Machine-learning estimates, not calculations

According to ML-r2SCAN+rVV10, CrB-type NiB (010) on an orthorhombic CuSe2 (101) substrate has a work of separation of 1.25 J/m². According to ML-r2SCAN+rVV10, rhombohedral Ni3C (11-23) on a hexagonal Pt2Ge (10-10) substrate has a work of separation of 3.55 J/m². According to ML-r2SCAN+rVV10, anti-ThCr2Si2-type Gd2BiO2 (001) on a tetragonal YSi2 (001) substrate has a work of separation of 2.32 J/m². At the ML-r2SCAN+rVV10 level, CsCl-type TiRe (111) on a tetragonal Nb5Te4 (110) substrate shows a work of separation of 2.65 J/m². At the ML-r2SCAN+rVV10 level, monoclinic Hf2Te (001) on a face-centered cubic Pb (100) substrate shows a work of separation of 0.91 J/m². At the ML-r2SCAN+rVV10 level, rutile-type CoF2 (101) on a tetragonal AgInSe2 (110) substrate shows a work of separation of 0.48 J/m². According to ML-r2SCAN+rVV10, hexagonal Hf (10-10) on a rhombohedral Ga2O3 (01-12) substrate (remark: this method failed a lab check: work of separation) has a work of separation of 3.77 J/m². At the ML-r2SCAN+rVV10 level, tetragonal FePt (001) on a B2 TlCl (100) substrate (remark: this method failed a lab check: work of separation) shows a work of separation of 0.48 J/m². At the ML-r2SCAN+rVV10 level, foordite SnNb2O6 (100) on a 1:2 ordered perovskite Ba3MgNb2O9 (0001) substrate shows a work of separation of 1.13 J/m². According to ML-r2SCAN+rVV10, α-Tl (10-10) on an ilmenite-type CaSnO3 (01-12) substrate (remark: this method failed a lab check: work of separation) has a work of separation of 0.63 J/m². According to ML-r2SCAN+rVV10, P42/mnm TaO2(110) on P63/mmc Ho(10-11) has a work of separation of 3.28 J/m². At the ML-r2SCAN+rVV10 level, cubic CoSi2 (111) on a tetragonal CuMnAs (100) substrate shows a work of separation of 2.85 J/m². According to ML-r2SCAN+rVV10, hexagonal Ru (0001) on a NaCl-type NaI (110) substrate (remark: this method failed a lab check: work of separation) has a work of separation of 0.77 J/m². According to ML-r2SCAN+rVV10, B32 LiGa (110) on an orthorhombic HfSi2 (010) substrate has a work of separation of 2.31 J/m². According to ML-r2SCAN+rVV10, Td-TaIrTe4 (001) on a trigonal HfSe2 (0001) substrate (remark: this method failed a lab check: work of separation) has a work of separation of 0.28 J/m². At the ML-r2SCAN+rVV10 level, cubic ZnTe (110) on an orthorhombic Sr2In2O5 (100) substrate shows a work of separation of 1.68 J/m². According to ML-r2SCAN+rVV10, face-centered cubic Pd (100) on a B32 LiGa (100) substrate has a work of separation of 3.65 J/m². According to ML-r2SCAN+rVV10, hexagonal LaGa2 (0001) on an orthorhombic Rb2P3 (111) substrate (remark: this method failed a lab check: work of separation) has a work of separation of 1.16 J/m². At the ML-r2SCAN+rVV10 level, MAX-phase Ti2GaN (0001) on a rhombohedral RbLuSe2 (0001) substrate (remark: this method failed a lab check: work of separation) shows a work of separation of 0.33 J/m². At the ML-r2SCAN+rVV10 level, hexagonal VP (10-10) on a cubic antiperovskite Na3OCl (100) substrate (remark: this method failed a lab check: work of separation) shows a work of separation of 1.12 J/m². According to ML-r2SCAN+rVV10, rhombohedral Ni3Se2 (10-11) on a cubic Pd3Sn (110) substrate has a work of separation of 1.97 J/m². At the ML-r2SCAN+rVV10 level, rhombohedral RbNdSe2 (10-14) on an orthorhombic KO (110) substrate shows a work of separation of 0.61 J/m². At the ML-r2SCAN+rVV10 level, tetragonal Nb3B2 (100) on a trigonal PtSe2 (0001) substrate shows a work of separation of 1.96 J/m². At the ML-r2SCAN+rVV10 level, tetragonal FeNi (001) on a hexagonal MoTe2 (0001) substrate (remark: this method failed a lab check: work of separation) shows a work of separation of 1.21 J/m².